A fitted model's guesses for real and hypothetical materials (not simulated directly)

nickel zinc germanide Ni<sub>3</sub>Zn<sub>4</sub>Ge<sub>4</sub> (P1) | ML-r2SCAN | compression modulus: 114 GPa
monolayer HfSe2 on PtTe | ML-r2SCAN+rVV10 with HSE06 band edges (remark: this method failed a lab check) | E<sub>c</sub> − E<sub>F</sub> at the interface: 0.3 eV
ZnLiPSe<sub>4</sub> (I-4) | ML-r2SCAN+rVV10 | electron band mass: 1.0 m₀
Ba-Ca-Mg compound BaCa<sub>4</sub>Mg<sub>5</sub> (P4/mmm) | ML-r2SCAN | formation enthalpy: -0.1 eV/atom
a-Hf<sub>0.71</sub>Ge<sub>0.29</sub> | ML-r2SCAN with HSE06's shift (remark: a learned potential made the glass; this method failed a lab check) | estimated Tauc gap energy E<sub>T</sub>: 2.7 eV
rubidium potassium osmium oxide Rb<sub>2</sub>K<sub>2</sub>OsO<sub>4</sub> (C2/m), oxygen vacancy (V<sub>O</sub>), growth conditions most conducive to defect formation | ML-r2SCAN with HSE06 band edges (remark: further charges may be stable) | formation energy with the Fermi level at midgap: 1.4 eV
sodium zinc iron hydride Na<sub>2</sub>Zn<sub>2</sub>FeH<sub>8</sub> (Pbam) | ML-r2SCAN | total (electronic + ionic) dielectric constant: 10
Sr<sub>2</sub>GeTeCl<sub>2</sub>O (R-3c) | ML-r2SCANh | electronic contribution to the dielectric constant: 4.9
In11N12 (P-1), neutral N vacancy, N-rich | ML-r2SCAN | defect formation enthalpy ΔH<sub>f</sub>: -0.7 eV
ZnSiSbP (Cc) | ML-r2SCAN+rVV10 | shear modulus: 46 GPa
Pt (Fm-3m), dilute Hf solute | ML-r2SCAN | E<sub>sol</sub> relative to the pure solute element: -4.5 eV
ytterbium silver silicide YbAgSi (P-62m), (11-22) face | ML-r2SCAN | surface energy per unit area: 1.2 J m⁻²
In<sub>0.625</sub>Ga<sub>0.375</sub>As/AlP heterostructure grown on GaAs(110) | ML-HSE06 + spin-orbit coupling (remark: this method failed a lab check) | VBM of In<sub>0.625</sub>Ga<sub>0.375</sub>As relative to AlP: 1.2 eV
K<sub>2</sub>P<sub>2</sub>O<sub>5</sub>F<sub>2</sub> (C2/c) | ML-r2SCAN | electron band mass: 0.6 m₀
Y<sub>3</sub>Cr gate electrode on HfO<sub>2</sub> | ML-r2SCAN (remark: a learned potential made the glass; this method failed a lab check) | EWF: 3.3 eV
β-SiB<sub>3</sub>(010)/cubic BaSnO<sub>3</sub>(110) heterojunction, lattice match 4 | ML-r2SCAN+rVV10 with HSE06 band edges | VBM of SiB<sub>3</sub> relative to BaSnO<sub>3</sub>: 2.1 eV
KBaAsO4 (Pnma), (001) surface, from the bulk band edges | ML-r2SCAN | ionisation energy: 5.1 eV
non-crystalline Ge<sub>0.38</sub>S<sub>0.38</sub>Ga<sub>0.24</sub> | ML-r2SCAN with HSE06's shift (remark: a learned potential made the glass; this method failed a lab check) | estimated Tauc gap energy E<sub>T</sub>: 0.9 eV
CeO<sub>2</sub>(110) with an Os(0001) overlayer | ML-r2SCAN+rVV10 with HSE06 band edges | E<sub>c</sub> − E<sub>F</sub> at the interface: 0.8 eV
AgCeCs<sub>2</sub>TeS<sub>2</sub> (R-3m) | ML-r2SCAN | shear modulus: 14 GPa
NaSbO<sub>3</sub>/Sr<sub>0.5</sub>Pb<sub>0.5</sub>TiO<sub>3</sub> heterostructure grown on SrTiO<sub>3</sub>(001) | an ML model of a dielectric-dependent hybrid + spin-orbit coupling (remark: this method failed a lab check) | CBM of Sr<sub>0.5</sub>Pb<sub>0.5</sub>TiO<sub>3</sub> relative to NaSbO<sub>3</sub>: 1.2 eV
Zr-Mn-Sn-Pd compound Zr<sub>2</sub>Mn<sub>5</sub>SnPd<sub>2</sub> (Pmn2<sub>1</sub>), (001) face | ML-r2SCAN | surface energy per unit area: 1.5 J m⁻²
non-crystalline In<sub>0.38</sub>Sb<sub>0.27</sub>Si<sub>0.18</sub>Te<sub>0.17</sub> | ML-r2SCAN+rVV10 (remark: a learned potential made the glass) | Young modulus: 40 GPa
potassium tin vanadium fluoride KSn<sub>2</sub>VF<sub>8</sub> (P-1) | ML-r2SCAN+U | electron band mass: 30 m₀
ZnCo(HVO<sub>3</sub>)<sub>2</sub>·5H<sub>2</sub>O (P-1) | ML-r2SCAN+U | shear modulus: 21 GPa
Ca3RhC4 (Pmmm) | ML-r2SCAN, from the Fermi surface | average unscreened plasma frequency: 2.9 eV
Zn<sub>2</sub>Si<sub>2</sub>SbAs<sub>3</sub> (C2), aluminum at the zinc position (Al<sub>Zn</sub>) | ML-r2SCAN with HSE06 band edges (remark: further charges may be stable) | (0/1+) defect level above the top of the valence band: 1.4 eV
H3NSO3 (R3c), C on N's site | ML-r2SCAN with HSE06 band edges (remark: further charges may be stable) | (0/1+) defect level above the top of the valence band: 1.8 eV
non-crystalline Te<sub>0.59</sub>As<sub>0.21</sub>Ge<sub>0.2</sub> | ML-r2SCAN with HSE06's shift (remark: a learned potential made the glass; this method failed a lab check) | estimated Tauc gap energy E<sub>T</sub>: 0.7 eV
amorphous Al40Ni35P25 oxide | ML-r2SCAN+rVV10 (remark: a learned potential made the glass) | mass density (ρ): 3.4 g cm⁻³
Fe<sub>4</sub>Am<sub>3</sub>Rb<sub>3</sub>As<sub>3</sub>O<sub>24</sub> (Cm) | ML-r2SCAN+U | estimated band gap: 0.6 eV
Mg3Ga2Si3O12 (P21/c) | ML-HSE06 | estimated band gap: 6.2 eV